{"compound": "Ba₂InVO₆", "space_group": "#12", "method": "ML-r2SCAN shifted to the HSE06 gap", "refractive index n (λ → ∞)": 2.24}
{"compound": "CoBiF5", "space_group": "C2/c", "method": "ML-r2SCAN+rVV10 and HSE06", "wavenumber of the most intense infrared band [cm-1]": 360}